hexagonal LiZnAl$_{3}$P$_{4}$ in P6$_{3}$cm, No. 185 | ML-r2SCAN | net magnetic moment: 0.000 μB per atom
tetragonal La$_{5}$Cu$_{4}$GaAl$_{15}$ in I4, No. 79 | ML-r2SCAN | net magnetic moment: 0.000 μB per atom
trigonal DyLuCu$_{2}$Ge$_{2}$ in P3m1, No. 156 | ML-r2SCAN (remark: 4f moments left out) | net magnetic moment: 0.000 μB per atom
triclinic RbCaGa$_{2}$Br$_{8}$ in P$\bar{1}$, No. 2 | ML-r²SCAN+U+rVV10 | net magnetic moment: 0.000 μB per atom
rhombohedral PdZrO$_{2}$ in R$\bar{3}$m, No. 166 | ML-r2SCAN | net magnetic moment: 0.000 μB per atom
monoclinic Sc$_{2}$GaC in C2/c, No. 15 | ML-r2SCAN | net magnetic moment: 0.001 μB per atom
monoclinic Ba$_{4}$Ho$_{2}$ScBiO$_{12}$ in C2, No. 5 | ML-r²SCAN+U (remark: 4f moments left out) | net magnetic moment: 0.000 μB per atom
monoclinic AlZn$_{6}$Fe$_{4}$Pd$_{6}$ in C2/m, No. 12 | ML-r2SCAN | net magnetic moment: 0.588 μB per atom
GaNi6GeAu3 in P63/m | ML-r2SCAN | net magnetic moment: 0.001 μB per atom
hexagonal Ir$_{3}$H in P6$_{3}$/mmc, No. 194 | ML-PBEsol | net magnetic moment: 0.000 μB per atom
K3AgSn2O6 in P-421c | ML-r²SCANh | net magnetic moment: 0.000 μB per atom
monoclinic NiAu$_{2}$F$_{8}$ in C2, No. 5 | ML-r²SCAN+U+rVV10 | net magnetic moment: 0.017 μB per atom